Machine-learning estimates, not calculations

a Co2MnGa(100)/Sb2S3(101) junction was studied in surrogate r²SCAN+rVV10 (remark: this method failed a lab check: work of separation), where its work of separation W_sep equals 2.38 J m⁻².
a ZrSiS(001)/Zr2Se(010) junction was studied in surrogate r²SCAN+rVV10, where its work of separation W_sep equals 1.59 J m⁻².
a PdHg(110)/Li(110) junction was studied in surrogate r²SCAN+rVV10, where its work of separation W_sep equals 2.15 J m⁻².
the C-terminated Ti3AlC(111) (antiperovskite structure)/Pd(111) interface was studied in surrogate r²SCAN+rVV10 (remark: this method has passed no lab check, and failed one on pairs that react), where its work of separation W_sep equals 4.45 J m⁻².